Surrogate-model predictions

- P-3m1 Cs2PtC2(10-10) on R3m MoS2(0001): estimated r2SCAN+rVV10 work of separation per unit area 0.33 J/m^2